Surrogate-model predictions

Im-3m W(111) on I4/mmm Pr2O2Te(103) | ML-predicted r²SCAN+rVV10 (remark: this method failed a lab check: work of separation) | work of separation: 1.97 J/m²
P6/mmm ScB2(10-11) on F-43m InSb(110) | ML-predicted r²SCAN+rVV10 (remark: this method failed a lab check: work of separation) | work of separation: 1.44 J/m²